Surrogate-model predictions

V (100) covered by Ir2Si (001) was studied in estimated r²SCAN+rVV10, where its ideal work of separation (W_sep) equals 5.6 J/m^2.